Neural-network predictions (not first-principles results)

DyNiSb (110) [F-43m] with a TmOI (001) [P4/nmm] overlayer was studied in ML-r2SCAN+rVV10 with HSE06 band edges (remark: 4f levels left out), where its valence band step from DyNiSb to TmOI equals -3.30 eV.

Within ML-r2SCAN, Gd5Mo2O12 in C2/m, No. 12 is found to have a hole effective mass of 7.8 m₀.

A neutral Se monovacancy in NaSr4GeSe4 in P-4, No. 81 (Se-rich regime) was studied in ML-r2SCAN, where its E_form equals 4.79 eV.

Within ML-r2SCAN, averaged at 300 K, over all directions, LaSmSc2O6 in P-6m2, No. 187 is found to have a ⟨mh*⟩ of 1.92 m₀.

Within ML-r2SCAN+rVV10 with HSE06 band edges, a W (110) coating on corundum-structured Ga2O3 (01−12) is found to have a barrier height ΦBn of 0.86 eV.

Within ML-r2SCAN+rVV10, S5H8AlF3N2 in P21/m, No. 11 is found to have an electron effective mass m* of 1.82 m₀.

La4RuSb in P21/m, No. 11 was studied in ML-r2SCAN, where its predicted bandgap energy equals 0.00 eV.

amorphous In18.8Sn12.5Zn7.8O60.9 was studied in ML-r2SCAN+rVV10 (remark: a learned potential made the glass), where its ρ equals 6.62 g cm⁻³.